Surrogate-model predictions

According to surrogate HSE06, interstitial Fe next to interstitial N in monoclinic HfO2 (remark: shallow levels aren't counted) has a 0/-1 thermodynamic level (from VBM) of 3.36 eV.
At the estimated HSE06 level, a nearest-neighbor pair of a Ni interstitial and interstitial Co in silicon (remark: shallow levels aren't counted) shows a transition level above valence band (+1/0) of 1.02 eV.
According to surrogate HSE06, the Ag_Zr-W_Hf complex in HfZrO4 (Pc) (an ordered alloy) (remark: shallow levels aren't counted) has a (0/-1) level measured from the valence band maximum of 1.51 eV.
At the estimated HSE06 level, the Bi_Si-Ga_C pair in 4H-SiC (remark: shallow levels aren't counted) shows a transition level above valence band (+1/0) of 0.8 eV.
According to ML-estimated HSE06, In on Ga's site next to Ni on Ga's site in β-Ga2O3 (C2/m) (remark: shallow levels aren't counted) has a thermodynamic 0/-1 level above the valence band of 1.52 eV.
According to ML-estimated HSE06, a complex of N occupying one O site and W occupying one Zr site at nearest-neighbour separation in monoclinic ZrO2 (remark: shallow levels aren't counted) has a +4/+1 ionization level above the VBM of 1.24 eV.
According to ML-predicted HSE06, As substituting for O immediately neighbouring an extra Li atom between lattice sites in zircon (ZrSiO4) (remark: shallow levels aren't counted) has a transition level above valence band (+2/+1) of 2.36 eV.
According to ML-HSE06, a complex of an Ag_C substitution and interstitial chromium in cubic diamond (C) (remark: shallow levels aren't counted) has a transition level above valence band (0/-1) of 2.79 eV.
According to ML-estimated HSE06, Ge on Al's site next to Sn on Al's site in theta-Al2O3 (remark: shallow levels aren't counted) has a thermodynamic +2/0 level above the valence band of 4.49 eV.
At the estimated HSE06 level, the nearest-neighbour pair of an interstitial Cu atom and the Ga_Ti substitutional defect in rutile TiO2 (P42/mnm) (remark: shallow levels aren't counted) shows a thermodynamic charge transition level (+1/0) from the valence band of 1.82 eV.
At the estimated HSE06 level, substitutional B on the Al sublattice paired with a Na_i interstitial in wurtzite AlN (remark: shallow levels aren't counted) shows a thermodynamic charge transition level (+1/-1) from the valence band of 5.2 eV.
According to surrogate HSE06, one Hf atom in place of a host Ga atom as a nearest neighbour of the V_As defect in zinc-blende GaAs (remark: shallow levels aren't counted) has a thermodynamic charge transition level (0/-1) from the valence band of 1.09 eV.
At the ML-HSE06 level, a nearest-neighbor pair of an In_Ge substitution and an Al atom occupying a Ge site in germanium (remark: shallow levels aren't counted) shows a position of the 0/-1 level above the VBM of 0.15 eV.
According to ML-predicted HSE06, a complex of Mg at the Ge position and a vanadium interstitial in zinc-blende SiGe (#216) (ordered alloy phase) (remark: shallow levels aren't counted) has a (+/0) donor level above the valence band of 0.11 eV.
According to ML-estimated HSE06, C occupying one O site with the Li_In substitutional defect as its nearest neighbour in bixbyite In2O3 (remark: shallow levels aren't counted) has a +4/+2 level, VBM-referenced of 1.87 eV.
At the surrogate HSE06 level, S on N's site next to interstitial K in bulk hexagonal BN (remark: shallow levels aren't counted) shows a thermodynamic charge transition level (+2/+1) from the valence band of 3.33 eV.
According to ML-HSE06, the Al_Ga-Fe_i complex in wurtzite GaN (remark: shallow levels aren't counted) has a transition level above valence band (+1/0) of 2.65 eV.
According to ML-estimated HSE06, the C_N-Sc_Si pair in sinoite (Si2N2O) (remark: shallow levels aren't counted) has a thermodynamic charge transition level (+1/0) from the valence band of 0.49 eV.
At the surrogate HSE06 level, an empty O lattice site adjacent to a single Cr interstitial in wurtzite BeO (P63mc) (remark: shallow levels aren't counted) shows a +3/+2 level relative to the VBM of 2.21 eV.